ML estimates for real and hypothetical materials:

BaCrC₂O₆ (P-1, No. 2); ML-HSE06; birefringence magnitude 0.177